Estimates from a network trained on simulations for possibly hypothetical materials (not simulated directly):

Formula  Functional  Remark  Real part of the refractive index at 633 nm
amorphous Ni oxynitride with 64% N  ML-r2SCAN with HSE06's shift  a learned potential made the glass; this method failed a lab check  2.28